Compound & Symmetry & Method & Remark & Highest zone-center phonon frequency [cm-1] \\
\hline
Bi₂HgTe₄ & P1̄, triclinic & ML-r2SCAN+rVV10 & without LO-TO splitting & 155 \\
Cs₃Mn₂HfO₉ & Pccn, orthorhombic & ML-r2SCAN+U & without LO-TO splitting & 941 \\
Cd₃Te₃W₂S₄ & Cmmm, orthorhombic & ML-HSE06 & without LO-TO splitting & 402 \\
CsGaAsF₉ & R3̄, rhombohedral & ML-r²SCAN & without LO-TO splitting & 706 \\